Machine-learning estimates, not calculations

compound	method	remark	work of separation [J/m²]
Ga(010) bonded to NiGe(111)	estimated r²SCAN+rVV10	this method has passed no lab check, and failed one on pairs that react	1.91
TaN(10-11) [P-62m]/TbHg(110)	estimated r²SCAN+rVV10	-	2.77
TaC(100)/KCl(110)	estimated r²SCAN+rVV10	this method failed a lab check: work of separation	0.45
Ni3Se2(10-11)/Ni3P(110)	estimated r²SCAN+rVV10	-	1.71
P-62m TaN(11-20) on R-3m RbTbS2(10-14)	estimated r²SCAN+rVV10	this method failed a lab check: work of separation	0.64
Pm-3n Nb3Pt(110) on P-3m1 HfTe2(0001)	estimated r²SCAN+rVV10	-	1.67
Pt(001) bonded to Mo2C(111)	estimated r²SCAN+rVV10	this method has passed no lab check, and failed one on pairs that react	4.51
Au(111) bonded to WSi-ended W5Si3(110)	estimated r²SCAN+rVV10	this method has passed no lab check, and failed one on pairs that react	3.4
P4/mmm NbRu(110) on P6/mmm LaCu2(10-11)	estimated r²SCAN+rVV10	-	3.31
Ni2In3(01-11)/BaNiF6(11-20)	estimated r²SCAN+rVV10	this method failed a lab check: work of separation	1.86
Ta2C(0001)/HfRu(110)	estimated r²SCAN+rVV10	-	4.85
Sr(0001)/Ni3P(110)	estimated r²SCAN+rVV10	-	2.13
SrHg(100)/Zr5Te4(110)	estimated r²SCAN+rVV10	-	1.11
CoSn2(110)/V3S(101)	estimated r²SCAN+rVV10	-	2.81
Ag(110)/Ti6Ge5(011)	estimated r²SCAN+rVV10	-	2.4
Pt3Te4(0001)/TiS3(001)	estimated r²SCAN+rVV10	this method failed a lab check: work of separation	0.36